Estimates, from a fitted model

Table. ML-estimated Debye characteristic temperature [K].
BaMg₂S₂O is 363
CdHf3B is 303
Ba2CuS0.35W0.65O6 is 327
YAuOSe is 204
cubic NbNi₂N (Fm3̄m) is 372
LaSrNiS₄ is 292
Y3LiSiSe7 is 257
SrNiCrO₄ is 410
Eu₃Al₄Zr₃Co₆C₁₂ is 443
HgRh₂S₄ is 242
AsAuS4 (P-1) is 162
BaZnN is 258
YTe13 is 161
Dy₀.₉₂Sb₀.₀₈ is 181
KBa₂BiAs₆ is 190
NiIr₂Si₂ is 309